compound & symmetry & functional & remark & result \\
\hline
RbTl$_{2}$SrBr$_{5}$ & No. 36 & ML-r²SCAN+rVV10 & - & ΔE$_{f}$ -1.7 eV per atom \\
crystalline RuV in contact with a-Al$_{2}$O$_{3}$, with 7 interfacial O atoms per nm² & - & ML-r2SCAN & a learned potential made the glass & rigid work of separation 2.0 J/m² \\